Learned estimates of DFT results.

monoclinic Ca8In2GeRu4O20 (#4); ML-r²SCAN+U; hole effective mass 8.8 m_e
orthorhombic Li2MgSe2 (#72); ML-r²SCAN+rVV10; hole effective mass 1.16 m_e
monoclinic BaLaGaSe4 (#11); ML-r²SCAN+rVV10; hole effective mass 0.55 m_e
monoclinic LiAg3Ti2O6 (#12); ML-DFT (r2SCAN); hole effective mass 1.71 m_e
Tutton salt Rb2Zn(SO4)2·6H2O; ML-DFT (r2SCAN); hole effective mass 18.4 m_e
rhombohedral In4SnS8 (stannum indium sulfide) (#160); ML-DFT (r2SCAN); hole effective mass 1.85 m_e
TlRuF6 (F-43m); ML-DFT (r2SCAN); hole effective mass 9.2 m_e
triclinic Sc2GeSe5 (#2); ML-r²SCAN+rVV10; hole effective mass 0.77 m_e
triclinic AsS5Cl (#1); ML-r²SCAN+rVV10; hole effective mass 1.84 m_e
triclinic K4Ge3Br10 (#1); ML-r²SCAN+rVV10; hole effective mass 0.33 m_e
monoclinic O5H9N5P (#14); ML-r²SCAN+rVV10; hole effective mass 11.7 m_e
triclinic MgMnAl2Ga2S8 (#2); ML-DFT (r2SCAN); hole effective mass 6.4 m_e
monoclinic Ba2ZnV2O8 (#14); ML-r²SCAN+U; hole effective mass 13.2 m_e
B11H31C11I2N5O3 (P21); ML-r²SCAN+rVV10; hole effective mass 12.5 m_e
orthorhombic LiPr4CuO8 (#65); an ML model of a calculation of effective masses (r²SCAN on HSE06's structure, without spin-orbit coupling); direction-averaged hole mass 2.12 m_e
orthorhombic SbCrS3 (#36); ML-r²SCAN+rVV10; hole effective mass 0.95 m_e
monoclinic NiAlO(AsO4) (#15); ML-r²SCAN+U; hole effective mass 3.6 m_e
trigonal ZnMnCl6 (#162); ML-r²SCAN+U+rVV10; hole effective mass 3.14 m_e
monoclinic C10H8Ba4 (#15); ML-r²SCAN+rVV10; hole effective mass 1.50 m_e
orthorhombic CsCu2NbTe4 (#33); ML-r²SCAN+rVV10; hole effective mass 0.92 m_e
monoclinic Gd3Ta12SbO36 (#8); ML-DFT (r2SCAN); hole effective mass 7.7 m_e
C9H9BrN2O4 (P-1); ML-r²SCAN+rVV10; hole effective mass 8.2 m_e
monoclinic Na2Be2O3 (#14); ML-DFT (r2SCAN); hole effective mass 4.6 m_e
monoclinic MgAlPO (#3); ML-r²SCAN+rVV10; hole effective mass 0.80 m_e
tetragonal CsK2Mn2F7 (#139); ML-r²SCAN+U; hole effective mass 26.2 m_e
monoclinic Ca2OBr2 (#14); ML-DFT (r2SCAN); hole effective mass 6.2 m_e
CsAg2F3 (Cmc21); ML-DFT (r2SCAN); hole effective mass 3.22 m_e
cubic Sr2ScSbO6 (#225); ML-DFT (r2SCAN); hole effective mass 1.75 m_e
monoclinic Tl2ScAsS4 (#10); ML-r²SCAN+rVV10; hole effective mass 0.40 m_e
tetragonal Cs2CeCoO4 (#82); ML-r²SCAN+U; hole effective mass 5.7 m_e
orthorhombic Rb2MoS4 (rubidium tetrathiomolybdate) (#62); ML-HSE06 with spin-orbit coupling where it matters, averaged at 300 K, over all directions; ⟨m_h*⟩ (HSE06) 1.51 m_e
rhombohedral BiLuO3 (#161); ML-r²SCAN+rVV10, without spin-orbit coupling, averaged at 300 K, over all directions; direction-averaged hole mass 3.8 m_e